Zn6BP (space group #148)
functional: ML-r2SCAN meta-GGA
speed of sound (transverse waves): 2.49 km s⁻¹

CuMgInTe3 (space group Cm)
functional: ML-r²SCAN+rVV10 and r²SCAN
maximum e_33 over all directions: 0.11 C m⁻²